# Output of a DFT surrogate

With ML-r2SCAN+U, we obtain for Na1 O4 Sc1 Tl2 (space group P21/m, no. 11) a mean atomic volume of 14.8 Å³ per atom. With ML-r²SCAN, we obtain for Ca3 H2 Na2 O8 P2 (space group P21/c, no. 14) a mean atomic volume of 12.3 Å³ per atom. Calculations on Cd1 Hg1 Mg30 Se31 (space group P4mm, no. 99) with ML-r2SCAN+rVV10 yield a mean atomic volume of 23.2 Å³ per atom. Calculations on Hg8 Sr1 (space group I4/mmm, no. 139) with ML-r²SCAN yield a mean atomic volume of 26.7 Å³ per atom. Calculations on B6 C6 Ir1 K2 Mg1 (space group P312, no. 149) with ML-GGA-PBEsol yield a mean atomic volume of 12.7 Å³ per atom. With ML-r²SCAN, we obtain for Ir4 Sr1 Y1 (space group F-43m, no. 216) a mean atomic volume of 18.2 Å³ per atom. Calculations on La5Sc3Al2Pt6Rh (space group P63/mmc) with ML-r²SCAN yield a mean atomic volume of 22.0 Å³ per atom. With ML-r2SCAN+U, we obtain for Nb15 Ni8 O32 Zr1 (space group P1, no. 1) a mean atomic volume of 12.0 Å³ per atom. With ML-r2SCAN+rVV10, we obtain for K2 Rb1 Sb2 Tl1 (space group Pbcm, no. 57) a mean atomic volume of 38.7 Å³ per atom. Calculations on Bi6 Mg5 Zn1 (space group Immm, no. 71) with ML-r²SCAN yield a mean atomic volume of 26.4 Å³ per atom. With ML-r²SCAN, we obtain for Ba2Pd3Ga (space group Cmcm) a mean atomic volume of 24.9 Å³ per atom. Calculations on AlTiCoPd (space group P4mm) with ML-r²SCAN yield a mean atomic volume of 13.9 Å³ per atom. Calculations on Mg3 N16 Zr21 (space group Fd-3m, no. 227) with ML-GGA-PBEsol yield a mean atomic volume of 13.7 Å³ per atom. Calculations on Am1 Gd1 Ho2 O14 Zr4 (space group Cmmm, no. 65) with ML-r²SCAN yield a mean atomic volume of 13.0 Å³ per atom. With ML-r2SCAN+rVV10, we obtain for B2 C14 Ge1 Li14 N2 O8 S4 (space group P-1, no. 2) a mean atomic volume of 11.4 Å³ per atom. Calculations on Cd1 In8 Mg3 S16 (space group P2/m, no. 10) with ML-r2SCAN+rVV10 yield a mean atomic volume of 21.9 Å³ per atom.